Estimated by a model fitted to DFT

[ML-estimated r²SCAN+rVV10] Li(110) on Ni2Si(100) (Co2Si structure) (remark: this method has passed no lab check, and failed one on pairs that react): reversible work per unit area to separate the interface into two free surfaces = 2.41 J/m²
[ML-estimated r²SCAN+rVV10] SrS(100) (Fm-3m) covered by KI(100) (Fm-3m): work per unit area to separate the interface into two free surfaces = 0.24 J/m²
[ML-estimated r²SCAN+rVV10] Ir(110) (Fm-3m) covered by Rh2P(100) (Fm-3m): work per unit area to separate the interface into two free surfaces = 4.95 J/m²
[ML-estimated r²SCAN+rVV10] CoAl(110) on Mo2N(100) (anti-anatase structure) (remark: this method has passed no lab check, and failed one on pairs that react): reversible work per unit area to separate the interface into two free surfaces = 3.49 J/m²
[ML-estimated r²SCAN+rVV10] P4/mmm CoPt(001) on P63/mmc Zn(0001): work per unit area to separate the interface into two free surfaces = 3.75 J/m²
[ML-estimated r²SCAN+rVV10] P21/c Ca3WO6(10-1) on R-3m YOF(0001): work per unit area to separate the interface into two free surfaces = 1.11 J/m²
[ML-estimated r²SCAN+rVV10] Ni3S2(01-12) (R32) covered by ThP(100) (Fm-3m): work per unit area to separate the interface into two free surfaces = 2.78 J/m²
[ML-estimated r²SCAN+rVV10] P6/mmm HfB2(0001) on Pm-3m ScRh3(111): work per unit area to separate the interface into two free surfaces = 5.33 J/m²